Sn4As2O (I4mm) has an ML-estimated lattice constant a of 5.03 Å.
Take the ML-estimated thermal conductivity κ of Ga4Pr2Sr3O12 to be 0.75 W/(m K).
It is well established that the ML-estimated band gap of K3Cr(OH)6 is 3.18 electron volts.
Thanks — so Mg0.1Mn0.9GeN2 has an ML-estimated band-gap energy of 2.01 eV, right?
Co0.82Ni0.18 has an ML-estimated C11 that is 330 GPa.
IIRC the ML-estimated Debye temperature of PtTmB4 is around 800 K.
Near room temperature, the ML-estimated index of refraction of RhKCs2F6 is 1.53.
In what follows, the ML-estimated bandgap of K4MgGe2Se6 is taken as 2.27 electron-volts.
In Ag2ZrCs2O4 the ML-estimated thermal conductivity λ is 0.128 W/(m K) at room temperature.
Yes — the room-temperature ML-estimated coefficient of linear thermal expansion of Al6P is 18.1 10⁻⁶/K.
Furthermore, TiSiO4 exhibits an ML-estimated index of refraction of 2.06.
Importantly, the ML-estimated enthalpy of formation from the elements of HLuO2 is -2.8 eV/atom.
Recall: the ML-estimated rigidity modulus of In0.8Bi0.2 is 10.5 GPa.
The standard ML-estimated thermal conductivity λ of CoMgSb is 0.26 W/(cm K).
The ML-estimated heat of formation of Fm-3m GdRbCs2F6 (room temperature) is -3.6 eV/atom.
This thesis concerns BaTl4Se3, which has an ML-estimated lowest direct gap of 1.66 electron volts.